Neural-network predictions for known or invented materials (not first-principles results)

- Ni3Sn4 in contact with O-terminated diamond(001): ML-r2SCAN with HSE06 band edges (remark: this method failed a lab check) electron Schottky barrier 3.47 eV
- PtMn4Co10Ge5 (R-3m, rhombohedral): ML-r²SCAN plasma frequency ω_p 3.86 eV